Learned estimates of DFT results for materials that may not exist (not calculations):

We ran ML-r²SCAN on Y<sub>6</sub>Mg<sub>2</sub>TiNiSn<sub>2</sub>O<sub>18</sub> (R3, no. 146) and found that its c<sub>v</sub> at 298 K is 0.482 J/(g K).